gallium nitride (10-10)–ZrMo<sub>2</sub> interface
functional: ML-r2SCAN meta-GGA
areal energy density of the interface: 0.5 J/m2

amorphous Zn₀.₃₇Sn₀.₃₂In₀.₃₁O₁.₄₈
functional: ML-r2SCAN meta-GGA
remark: a learned potential made the glass
dielectric constant κ (static): 15